Surrogate-model predictions

## Si, vacancy-mediated Mn_Si (V_Si partner) with charge -2, diamond-cubic
estimated r2SCAN results
kinetic barrier to long-range diffusion: 1.47 eV

## 4H-SiC, Bi at a site normally held by Si and an extra F atom between lattice sites side by side
ML-HSE06 results
binding energy of the -2 complex: 0.12 eV